Estimated by a model fitted to DFT

BaAg$_{2}$(121) on TaMoN(001) by ML-r²SCAN+rVV10 => ideal work of separation (W$_{sep}$) 1.16 J/m^2
Ni$_{3}$C(01$\bar{1}$2) on tetragonal MoO$_{2}$(101) by ML-r²SCAN+rVV10 => ideal work of separation (W$_{sep}$) 2.43 J/m^2